# Machine-learning estimates for possibly hypothetical materials

## Pd2SiS4 (space group P2_1/c)
ML-r²SCAN+rVV10 results
vibrational free energy (298 K): 8 meV/atom

## K2Na2TiO4 (space group P-1)
ML-r2SCAN results
hydrostatic bulk modulus: 45 GPa

## Ag4Sn (space group I4/m)
ML-r2SCAN results
resistivity times mean free path along worst axis: 13.8 ×10⁻¹⁶ Ω m²

## BaCa2Zn3 (space group P-6)
ML-r2SCAN results
reflectance (650 nm): 66.4 %

## Y2GaRuZn (space group Imm2)
ML-r2SCAN results
elastic constant (C33): 139 GPa

## Ba2NdScBi2Se6 (space group P2_1/m)
ML-r²SCAN+rVV10 results
resistivity times mean free path along worst axis: 602 ×10⁻¹⁶ Ω m²

## KHf2(AsO4)3 (space group R-3c)
ML-r2SCAN results
electron mass (in the ab plane): 0.59 m_e

## Sm3NbO7 (space group P-1)
ML-r²SCAN shifted to the HSE06 gap results
birefringence at long wavelengths: 0.051

## PdAu3Zn8 (space group I4_1md)
ML-r2SCAN results
elastic constant (C66): 28.3 GPa

## Sc4RuIr3 (space group I4/mmm)
ML-r2SCAN results
resistivity times mean free path along best axis: 14.9 ×10⁻¹⁶ Ω m²

## Zr2SeO2 (space group C2/m)
ML-r2SCAN results
elastic constant (C12): 92 GPa

## RbKCuSb (space group P2_1/m)
ML-r²SCAN + spin-orbit coupling results
r2SCAN gap with the coupling: 1.33 eV